Machine-learning estimates (not first-principles results):

Within ML-r2SCAN, Au2NiSi (P4/mmm) is found to have a vl of 3.80 km/s.

Zr3Cu2Te4Pd2 (P4/mmm) was studied in ML-r2SCAN, where its absorptive part ε2 of the interband dielectric function averaged from 800 to 2500 nm equals 14.7.

Within ML-r2SCAN, AgCdF6Lu (P-6) is found to have a hole DOS mass mdh of 26.0 m_e.

Within ML-r2SCAN, AgPd3Zn12 (P4/mmm) is found to have an interband contribution to ε2 at 2 eV of 12.3.